Values estimated by a neural network for real and hypothetical materials:

Within ML-r²SCAN on a learned potential's paths, Ag_i migration in Ba3Cu2Ag (P-3m1, no. 164) (path: the easiest) is found to have a diffusion energy barrier of 0.2 eV. Within ML-r2SCAN meta-GGA, Mg3NF3 (Pm-3m, no. 221) (remark: without LO-TO splitting) is found to have a maximum zone-center phonon frequency (no LO-TO splitting) of 553 cm⁻¹. Zn15Cd8Te21S2 (Pbca) was studied in ML-r²SCANh (remark: without LO-TO splitting), where its maximum zone-center phonon frequency (no LO-TO splitting) equals 275 cm⁻¹. glassy Al–As–Te–Se (14 at.% Al, 26 at.% As, 42 at.% Te and 18 at.% Se) was studied in an ML model of a learned potential, where its mass density (ρ) equals 4.9 g/cc. Within ML-r²SCAN+rVV10, Ga3Si3AsP2 (Pbcn, no. 60) is found to have a ΔHf of -0.3 eV/atom. a (121)-oriented Bi8Rh7ClF48 surface (Pca21, no. 29) (from the bulk band edges) was studied in ML-HSE06 hybrid DFT, where its ionization potential (IP) equals 8.8 eV. lanthanum orthoantimonate (C2/c, no. 15) was studied in ML-r2SCAN meta-GGA (remark: without LO-TO splitting), where its maximum zone-center phonon frequency (no LO-TO splitting) equals 719 cm⁻¹. Bi4CuSnIr7Se11 (R3, no. 146) (temperature: 300) was studied in ML-r²SCAN+rVV10, where its mean κ_lat at 300 K with no phonon–isotope scattering (r2SCAN phonon BTE) equals 1.1 W/mK. ordered Cs2ZnAs0.5P0.5 (P-3m1, no. 164) was studied in ML-r2SCAN meta-GGA, where its shear modulus equals 6 GPa. Within ML-r²SCAN+rVV10, a TiO2 (100) (P42/mnm)/YZn (100) junction (remark: this method failed a lab check) is found to have an ideal work of separation of 2.7 J/m^2. a (02-21)-oriented ScIn5O4 surface (R-3m, no. 166) was studied in ML-r2SCAN meta-GGA, where its surface formation energy equals 0.4 J/m^2. Within ML-r²SCAN with HSE06 band edges, a sulfur substitutional on antimony in yttrium platinum antimonide (F-43m, no. 216) (defect formation energy minimized over growth conditions) (remark: further charges may be stable) is found to have a formation energy for EF in the middle of the band gap of 2.3 eV. the AlAs0.5625P0.4375–Ge heterointerface, coherently strained to (110)-oriented AlAs was studied in ML-HSE06 + spin-orbit coupling (remark: this method failed a lab check), where its electron barrier from AlAs0.5625P0.4375 into Ge equals 0.1 eV. Within ML-r²SCAN with HSE06 band edges, a LaRh3/BP (110) stack (remark: this method failed a lab check) is found to have a Schottky barrier Φn of 1.4 eV. The (111) surface of Ni2CuIn (Fm-3m) was studied in ML-r2SCAN meta-GGA, where its surface formation energy equals 1.7 J/m^2. Within ML-r²SCAN with HSE06 band edges, an Ir/α-Ga2O3 (0001) stack (remark: this method failed a lab check) is found to have a Schottky barrier Φn of 1.4 eV.